About these data: all values are estimated by a machine-learned model of the named method and are neither calculated nor measured. Some random noise has been added.

With the estimated r2SCAN functional, the segregation energy (dopant energy at the best interface site minus that inside the semiconductor) for an interface between ScGe (CrB type) and Ge(111) containing interstitial H (remark: an idealized interface) works out to -1.21 eV.
When W(110) on LaScO3(100) (orthorhombic perovskite structure) with 7.7 atoms/nm² of Cl where the two meet (remark: this method failed a lab check: a work of adhesion's change between two substrates) is treated with estimated r2SCAN+rVV10, the work of separation (relaxed separated slabs minus the joined interface, per unit area, with the impurity on its preferred side) is 0.5 J/m².
Estimated HSE06 | the P2Mg2V cluster in silicon | total neutral-cluster binding energy | about 6.9 eV
The value we adopt for the estimated HSE06 trapping energy (energy released when the neutral cluster binds one more neutral interstitial) of the complex formed when the Na_i defect joins a vacancy whose nearest neighbours include four Ga in Ge (Fd-3m) is about 1.8 eV.
The binding energy (neutral pair relative to its separate neutral parts, positive if bound) that estimated HSE06 assigns to the nearest-neighbour configuration of a single Fe atom replacing Mg and the Zr interstitial in MgO (Fm-3m) is 5.94 eV.
Note that the estimated r2SCAN relaxed work of adhesion for Al(001) in contact with SrVO3(110) (cubic perovskite structure) across an interface containing an amount of H equivalent to 0.19 ML (remark: not checked against measurements) is 1.02 J/m2.
Checked the estimated HSE06 pair binding energy (neutral charge states, negative if unbound) for the first-neighbour pair formed by the H_i defect and substitutional vanadium on the Ge site in germanium and got 1.2 eV.
In estimated HSE06, the binding energy (neutral pair relative to its separate neutral parts, positive if bound) associated with monolayer WSe2 containing an adsorbed Hf atom and Te at a site normally held by Se as nearest neighbours is about 0.9 eV.
Based on estimated r2SCAN, the segregation energy (minimum dopant energy over interface sites minus its energy within the semiconductor) for substitutional Se on the Si site at the junction of ScRu and Si(111) (remark: an idealized interface) is estimated at about -2.14 eV.
Within estimated r2SCAN, the segregation energy (dopant energy at the best interface site minus that inside the semiconductor) for a single Be atom replacing Ge located at the Ge(001)/Al boundary (remark: an idealized interface) comes to about -0.39 eV.
The estimated r2SCAN+rVV10 data give the impurity-modified work of separation for the Ag(111)/W2C(111) (ζ-Fe2N structure) stack with Cr at 0.69 monolayer coverage between the layers (remark: this method has passed no lab check, and failed one on pairs that react) as 3.0 J/m².
In the case of Bi(0001) deposited over 2.00 ML of O on Ta-ended TaB2(0001) (aluminium diboride structure) (remark: this method has passed no lab check, and failed one on pairs that react), the relaxed work of adhesion from estimated r2SCAN+rVV10 is 0.26 J/m².
Here the work of separation after relaxation for NiSi2(110) (fluorite structure) covered first with O at 0.44 monolayer coverage and then with NiAl(110) (remark: not checked against measurements) is given by estimated r2SCAN as 0.7 J/m².
For one Se atom in place of a host Si atom as a nearest neighbour of C at a site normally held by Ge in SiGe, ordered as zinc blende (the real alloy is random), the binding energy (neutral pair relative to its separate neutral parts, positive if bound) at the estimated HSE06 level of theory is 0.50 eV.
